Machine-learning estimates, not calculations

We ran ML-HSE06 on a nearest-neighbor pair of an extra, interstitial Cr atom and Ag replacing a Zr atom in monoclinic ZrO2 (remark: shallow levels aren't counted) and found that its transition level below conduction band (-1/-2) is 1.7 eV.